Machine-learning estimates, not calculations

## wurtzite AlN (P63mc), Ta on Al's site next to Zr on Al's site
estimated HSE06 results
pair binding energy for (Ta_Al-Zr_Al)⁰ formed from Ta_Al⁰ + Zr_Al⁰ (> 0 is attractive): 1.24 eV

## monoclinic O₂Zr (P2₁/c), substitutional Li on the Zr site adjacent to substitutional Mg on the Zr site
estimated HSE06 results
remark: shallow levels aren't counted
charge-state transition level (0/−1) referenced to the VBM: 1.06 eV

## corundum (Al₂O₃), substitutional Sc on the Al site adjacent to interstitial O
ML-estimated HSE06 results
remark: shallow levels aren't counted
charge-state transition level (+1/0) referenced to the VBM: 1.2 eV

## β-Si3N4 (P63/m), B on Si's site next to Nb on Si's site
ML-HSE06 results
pair binding energy for Fermi level at the conduction band minimum (> 0 is attractive): -0.36 eV

## m-HfO₂, substitutional Na on the Hf site adjacent to H at an interstitial site
ML-predicted HSE06 results
pair binding energy for (Na_Hf-Hᵢ)⁺¹ formed from Na_Hf⁰ + Hᵢ⁺¹ (> 0 is attractive): 0.56 eV

## α-quartz GeO₂ (P3₁21), diffusion of interstitial N, q = 0
surrogate r2SCAN results
migration barrier: 1.34 eV

## diamond cubic Si (Fd-3m), interstitial Co next to interstitial Co
surrogate HSE06 results
pair binding energy for (Coᵢ-Coᵢ)⁺¹ formed from Coᵢ⁰ + Coᵢ⁺¹ (> 0 is attractive): 0.2 eV

## ordered Hf₀.₅Zr₀.₅O₂ (Pc), substitutional In on the Hf site adjacent to substitutional Mg on the Zr site, alloy in an ordered configuration
estimated HSE06 results
remark: shallow levels aren't counted
charge-state transition level (0/−1) referenced to the VBM: 1.02 eV

## Ir (Fm-3m), vanadium migration by the vacancy mechanism, fcc, on Ir's site, paired with a vacancy of Ir
ML-r2SCAN results
migration barrier: 2.25 eV

## cuprite Cu₂O (Pn-3m), diffusion of interstitial Hf, q = 0
surrogate HSE06 results
migration barrier: 0.92 eV

## 4H-CSi (P6₃mc), diffusion of the Mg_Si-V_Si complex, q = -4
estimated HSE06 results
migration barrier: 3.8 eV

## sinoite (N₂OSi₂), substitutional Cl on the N site adjacent to a N monovacancy
ML-HSE06 results
pair binding energy for (Cl_N-V_N)⁻¹ formed from Cl_N⁰ + V_N⁻¹ (> 0 is attractive): 1.33 eV

## SiO2 (P3221), N migration by the vacancy mechanism, α-quartz, on O's site, paired with a vacancy of O, charge +3
ML-estimated HSE06 results
migration barrier: 3.26 eV

## O₄SiZr (I4₁/amd), substitutional Mg on the Si site adjacent to substitutional N on the O site
estimated HSE06 results
pair binding energy for (Mg_Si-N_O)⁺² formed from Mg_Si⁰ + N_O⁺² (> 0 is attractive): 3.99 eV

## AsGa, substitutional Sn on the Ga site adjacent to Be at an interstitial site
estimated HSE06 results
pair binding energy for Fermi level at the conduction band minimum (> 0 is attractive): 0.22 eV

## Ge, diffusion of the Ga_Ge-V_Ge complex, q = +1
estimated HSE06 results
migration barrier: 1.22 eV

## zinc-blende InP (F-43m), As on In's site next to Cd on In's site
surrogate HSE06 results
pair binding energy for neutral pair from neutral constituents (> 0 is attractive): 1.28 eV

## beta-Ga2O3 (C2/m), As on O's site next to interstitial Ga
ML-HSE06 results
remark: shallow levels aren't counted
charge-state transition level (+2/0) referenced to the VBM: 4 eV

## hexagonal La2O3 (P-3m1), W on La's site next to interstitial Cu
ML-estimated HSE06 results
remark: shallow levels aren't counted
charge-state transition level (+3/+2) referenced to the VBM: 2.81 eV

## GaN, substitutional F on the N site adjacent to C at an interstitial site
ML-predicted HSE06 results
pair binding energy for (F_N-Cᵢ)⁰ formed from F_N⁰ + Cᵢ⁰ (> 0 is attractive): 2.46 eV

## CaF2 (Fm-3m), Sr on Ca's site next to interstitial H
ML-predicted HSE06 results
pair binding energy for neutral pair from neutral constituents (> 0 is attractive): 0.04 eV

## rhombohedral AlLaO₃, substitutional C on the O site adjacent to Cu at an interstitial site
surrogate HSE06 results
remark: shallow levels aren't counted
charge-state transition level (+7/+5) referenced to the VBM: 1.68 eV

## zinc-blende GaP (F-43m), Cd on Ga's site next to Y on Ga's site
ML-HSE06 results
pair binding energy for (Cd_Ga-Y_Ga)⁰ formed from Cd_Ga⁻¹ + Y_Ga⁰ + h⁺ (> 0 is attractive): 0.11 eV

## rutile O₂Ti, substitutional N on the O site adjacent to substitutional Sr on the Ti site
estimated HSE06 results
pair binding energy for (N_O-Sr_Ti)⁺⁵ formed from N_O⁺⁷ + Sr_Ti⁻² (> 0 is attractive): 1.24 eV